{"compound": "I4/m Hf5Te4(110) on P63mc AlN(11-20), fit 4", "method": "ML-r²SCAN+rVV10 with HSE06 band edges", "remark": "this method failed a lab check", "electron Schottky barrier [eV]": 2.47}
{"compound": "tetragonal IrO2(100) on tetragonal Ca4Bi2O(001)", "method": "ML-r²SCAN+rVV10 with HSE06 band edges", "remark": "this method failed a lab check", "electron Schottky barrier [eV]": 1.11}
{"compound": "tetragonal RuO2(100) on cubic CdF2(111)", "method": "ML-r²SCAN+rVV10 with HSE06 band edges", "remark": "this method failed a lab check", "electron Schottky barrier [eV]": 0.80}
{"compound": "cubic HoHg(110) on monoclinic SrGa4O7(110)", "method": "ML-r²SCAN+rVV10 with HSE06 band edges", "remark": "this method failed a lab check; 4f levels left out", "electron Schottky barrier [eV]": 0.14}
{"compound": "monoclinic MoO2(10-1) on hexagonal ZnS(10-10) [4H polytype]", "method": "ML-r²SCAN+rVV10 with HSE06 band edges", "remark": "this method failed a lab check", "electron Schottky barrier [eV]": 2.13}
{"compound": "hexagonal Mg(0001) on orthorhombic Cs2S(100)", "method": "ML-r²SCAN+rVV10 with HSE06 band edges", "remark": "this method failed a lab check", "electron Schottky barrier [eV]": 2.79}
{"compound": "cubic Ni(111) on rhombohedral Sb2TeSe2(0001)", "method": "ML-r²SCAN+rVV10 with HSE06 band edges", "remark": "this method failed a lab check", "electron Schottky barrier [eV]": -0.19}
{"compound": "Pm-3m RuAl(100) on R-3 BaSnF6(11-20)", "method": "ML-r²SCAN+rVV10 with HSE06 band edges", "remark": "this method failed a lab check", "electron Schottky barrier [eV]": 0.84}
{"compound": "cubic VH2(111) on monoclinic HgCdO2(11-1)", "method": "ML-r²SCAN+rVV10 with HSE06 band edges", "remark": "this method failed a lab check", "electron Schottky barrier [eV]": 0.04}
{"compound": "cubic Nb(100) on cubic SiGe(110)", "method": "ML-r²SCAN+rVV10 with HSE06 band edges", "remark": "this method failed a lab check", "electron Schottky barrier [eV]": 0.79}
{"compound": "cubic TiW(110) [bcc (110)] on rhombohedral Ca2AsI(10-14)", "method": "ML-r²SCAN+rVV10 with HSE06 band edges", "remark": "this method failed a lab check", "electron Schottky barrier [eV]": 0.30}
{"compound": "cubic NbN(100) on orthorhombic NdBO3(101)", "method": "ML-r²SCAN+rVV10 with HSE06 band edges", "remark": "this method failed a lab check; 4f levels left out", "electron Schottky barrier [eV]": 1.97}
{"compound": "cubic Co2FeAl(100) on cubic Li3Sb(100)", "method": "ML-r²SCAN+rVV10 with HSE06 band edges", "remark": "this method failed a lab check", "electron Schottky barrier [eV]": 0.45}
{"compound": "hexagonal Re(10-11) on trigonal HfS2(0001)", "method": "ML-r²SCAN+rVV10 with HSE06 band edges", "remark": "this method failed a lab check", "electron Schottky barrier [eV]": 0.23}
{"compound": "rhombohedral As(0001) on cubic ScF3(110)", "method": "ML-r²SCAN+rVV10 with HSE06 band edges", "remark": "this method failed a lab check", "electron Schottky barrier [eV]": 1.40}
{"compound": "hexagonal Ni3N(11-21) on cubic SrF2(110), coincidence cell 2", "method": "ML-r²SCAN+rVV10 with HSE06 band edges", "remark": "this method failed a lab check", "electron Schottky barrier [eV]": 3.36}
{"compound": "P6/mmm CoSn(0001) on F-43m BAs(110)", "method": "ML-r²SCAN+rVV10 with HSE06 band edges", "remark": "this method failed a lab check", "electron Schottky barrier [eV]": 1.28}
{"compound": "cubic TiRu(110) on tetragonal Ca4P2O(101)", "method": "ML-r²SCAN+rVV10 with HSE06 band edges", "remark": "this method failed a lab check", "electron Schottky barrier [eV]": 0.30}
{"compound": "P6/mmm TiB2(10-11) on P42/mnm GeO2(100)", "method": "ML-r²SCAN+rVV10 with HSE06 band edges", "remark": "this method failed a lab check", "electron Schottky barrier [eV]": 0.12}
{"compound": "orthorhombic Y3Ge4(001) on InAsO4(100) (I-4)", "method": "ML-r²SCAN+rVV10 with HSE06 band edges", "remark": "this method failed a lab check", "electron Schottky barrier [eV]": 0.12}
{"compound": "Fm-3m Co2MnSn(111) on R3m CsGeI3(11-20)", "method": "ML-r²SCAN+rVV10 with HSE06 band edges", "remark": "this method failed a lab check", "electron Schottky barrier [eV]": 0.85}
{"compound": "Pm-3m LaSn3(110) on R-3m NiCl2(0001)", "method": "ML-r²SCAN+rVV10 with HSE06 band edges", "remark": "this method failed a lab check", "electron Schottky barrier [eV]": 1.06}
{"compound": "TaN(11-20) (P-62m) on tetragonal LiOH(001)", "method": "ML-r²SCAN+rVV10 with HSE06 band edges", "remark": "this method failed a lab check", "electron Schottky barrier [eV]": 4.69}
{"compound": "cubic Fe3Si(111) on cubic BN(110)", "method": "ML-r²SCAN+rVV10 with HSE06 band edges", "remark": "this method failed a lab check", "electron Schottky barrier [eV]": 2.92}
{"compound": "hexagonal TaB2(0001) on monoclinic MgGeO3(010)", "method": "ML-r²SCAN+rVV10 with HSE06 band edges", "remark": "this method failed a lab check", "electron Schottky barrier [eV]": 0.54}
{"compound": "cubic LaCd(100) on hexagonal Sr3GaN3(0001)", "method": "ML-r²SCAN+rVV10 with HSE06 band edges", "remark": "this method failed a lab check", "electron Schottky barrier [eV]": -0.52}
{"compound": "hexagonal WN(10-10) on trigonal SrZn2P2(0001)", "method": "ML-r²SCAN+rVV10 with HSE06 band edges", "remark": "this method failed a lab check", "electron Schottky barrier [eV]": 1.20}
{"compound": "orthorhombic Mo2C(010) on cubic GaSb(110)", "method": "ML-r²SCAN+rVV10 with HSE06 band edges", "remark": "this method failed a lab check", "electron Schottky barrier [eV]": 0.49}
{"compound": "cubic LiZn(100) on orthorhombic SrY2O4(100)", "method": "ML-r²SCAN+rVV10 with HSE06 band edges", "remark": "this method failed a lab check", "electron Schottky barrier [eV]": 1.57}
{"compound": "tetragonal W5Si3(110) on rhombohedral Ga2O3(01-12)", "method": "ML-r²SCAN+rVV10 with HSE06 band edges", "remark": "this method failed a lab check", "electron Schottky barrier [eV]": 0.87}
{"compound": "tetragonal Pt2Si(100) on Zn2SnS4(001) (Imma) [spinel (100)]", "method": "ML-r²SCAN+rVV10 with HSE06 band edges", "remark": "this method failed a lab check", "electron Schottky barrier [eV]": 0.23}
{"compound": "rhombohedral Bi(01-12) on rhombohedral ZnSnF6(01-12)", "method": "ML-r²SCAN+rVV10 with HSE06 band edges", "remark": "this method failed a lab check", "electron Schottky barrier [eV]": -0.02}